Ag3 Se4 Ta1 (#215)
functional: ML-r2SCAN
electronic contribution to the dielectric constant: 5.03